Values estimated by a neural network for possibly hypothetical materials:

According to ML-r2SCAN meta-GGA, SrGa9Cu24Au7 (Cmcm) has a 633 nm reflectance of 71.9 %. At the ML-r2SCAN+U level, Sr4VMoO8 (C2/m) shows a phonon contribution to the Helmholtz free energy (T = 200 K) of 41.6 meV per atom.